Estimated by a model fitted to DFT

diamond cubic Si, 1NN complex of the Cr_i defect with Cr at an interstitial site
functional: surrogate HSE06
energy released by the reaction Cr_i(0) + Cr_i(+1) → Cr_i–Cr_i(+1): 0.83 eV

m-HfO2, Li interstitial in the first coordination shell of one Te atom in place of a host O atom
functional: ML-predicted HSE06
binding energy (Fermi level at mid-gap): 0.3 eV

hafnon (HfSiO4), B in place of one Si atom paired with Fe at a Si site
functional: ML-predicted HSE06
equilibrium binding energy at mid-gap: -0.11 eV

c-BN, nearest-neighbour configuration of one Ta atom in place of a host B atom and the Ba_B substitutional defect
functional: surrogate HSE06
remark: shallow levels aren't counted
ε(+3/+2) − E_V: 0.23 eV

4H-SiC, In_C-C_i complex
functional: ML-estimated HSE06
binding energy (positive if they attract) (between neutral defects): 1.76 eV

alpha-Al2O3 [R-3c], Te on O's site next to a vacancy of O
functional: ML-HSE06
defect-pair binding energy for Te_O(0) + v_O(+1) → Te_O–v_O(+1): 1.41 eV

wurtzite GaN, complex of titanium on the gallium site and an yttrium atom occupying a gallium site
functional: surrogate HSE06
remark: shallow levels aren't counted
transition level below conduction band (+1/0): 0.31 eV

wurtzite ZnO [P63mc], Si substituting for O next to a Li atom at an interstitial site
functional: surrogate HSE06
remark: shallow levels aren't counted
transition level above valence band (+5/+3): 0.12 eV

hexagonal La2O3, Mg occupying one La site and S at a site normally held by O on neighbouring sites
functional: ML-predicted HSE06
binding energy of the complex formed via Mg_La(-1) + S_O(+6) → Mg_La–S_O(+5): 2.65 eV

C [Fd-3m], single Hf atom replacing C next to S substituting for C
functional: ML-estimated HSE06
binding energy (positive if they attract) (Hf_C(0) + S_C(+2) → Hf_C–S_C(+2)): 0.16 eV

LiTaO3 [R3c], Ca(i)^+2, rhombohedral
functional: ML-estimated r2SCAN
migration barrier: 2.1 eV

ZrO2, vacancy-mediated Si_Zr (V_Zr partner) in charge state -4, tetragonal
functional: ML-r2SCAN
activation energy for migration: 3.36 eV

wurtzite AlN, one Mn atom in place of a host Al atom and the H_i defect on neighbouring sites
functional: ML-HSE06
remark: shallow levels aren't counted
+1/0 ionization level above the VBM: 1.53 eV

SiO2 [P3221], interstitial I atom carrying total charge +1, α-quartz
functional: ML-predicted HSE06
rate-limiting migration barrier: 0.52 eV

β-Ga2O3, Ca_Ga-Fe_i complex
functional: ML-HSE06
binding energy in the neutral charge state: 3.58 eV

zinc-blende SiGe [F-43m], V_Ge vacancy beside a Bi_Si substitution, an ordered alloy
functional: ML-predicted HSE06
remark: shallow levels aren't counted
0/-1 charge-state transition energy above the VBM: 0.36 eV